Read every value below as a machine-learned estimate of what the stated method would give, not as a calculation or measurement. Some random noise has been added.

This section concerns a defect pair of a N interstitial and Ge-site Re in zinc blende Si$_{0.5}$Ge$_{0.5}$ (F$\bar{4}$3m, an ordered alloy), whose binding energy (energy cost of separating the pair) for neutral defects in ML-estimated HSE06 is 2.47 eV.
For interstitial palladium at the interface of Al on Si (111) (remark: an idealized interface), ML-estimated r²SCAN gives the dopant segregation energy (positive if the dopant prefers the semiconductor interior to every interface site) as about -2.7 eV.
For Mo (110) bonded to matlockite-type LaOCl (001) with titanium impurities at 7.1e14 cm⁻² in between (remark: not checked against measurements), the work of separation (relaxed, with the impurity staying on whichever surface gives the lower energy) at the ML-estimated r²SCAN level of theory is 0.6 J/m^2.
In ML-estimated r²SCAN+rVV10, the film-substrate work of separation (including relaxation, with the impurity remaining on the surface where it is more stable) associated with a layer of Sb (0001) on a substrate of Si-ended W5Si3-type W₅Si₃ (110) with sulfur at a coverage of 2.00 ML sandwiched between them (remark: this method has passed no lab check, and failed one on pairs that react) is 0.6 J/m^2.
If you need the segregation energy per dopant atom for a single iron interstitial in the interfacial region of HfGa₃/Si (110) (remark: an idealized interface), ML-estimated r²SCAN gives about -1.8 eV.
We report the ML-estimated r²SCAN relaxed work of separation for an overlayer of Ga (010) on bixbyite-type Y₂O₃ (110) with a sheet density of 8.8e14 carbon atoms per cm² at the buried interface (remark: not checked against measurements) as 0.7 J/m^2.
In the case of interstitial nickel at the junction of amorphous Al₀.₉Mg₀.₁O₁.₄₅ and SiGe (001) (remark: an idealized interface; a learned potential made the glass), the bulk-to-interface transfer energy (dopant energy at the best interface site minus that in the semiconductor) from ML-estimated r²SCAN is 0.0 eV.
The ML-estimated HSE06 data give the association energy (neutral defects, > 0 is attractive) for the Sb_O-Niᵢ complex in monoclinic zirconium dioxide as 2.4 eV.
ML-estimated HSE06 capture energy (drop in energy on adding one neutral interstitial to the neutral cluster) for one hydrogen atom in an interstitial position held at the N4V complex in silicon: about 1.9 eV.
According to ML-estimated r²SCAN, the relaxed adhesion energy (work per area to split the interface, minimized over which surface keeps the impurity) for Ag (111) bonded to Ta-ended aluminium diboride-type TaB₂ (0001) with a sheet density of 6.9e14 boron atoms per cm² in between (remark: not checked against measurements) equals 2.49 J/m^2.
If ML-estimated HSE06 is used for an Au–Pd defect pair (Au_i–Pd_Mg) in rock salt MgO, the resulting E_bind for neutral defects (positive means attraction) is about 6.1 eV.
[ML-estimated r²SCAN] The interfacial segregation energy for an extra platinum atom between lattice sites at the Ge (001) face beneath a layer of Nb₅Si₃ (remark: an idealized interface) is -3.0 eV.
The segregation energy per dopant atom obtained with ML-estimated r²SCAN for an interface between Mg and SiGe (110) containing one niobium atom in an interstitial position (remark: an idealized interface) is about -1.18 eV.
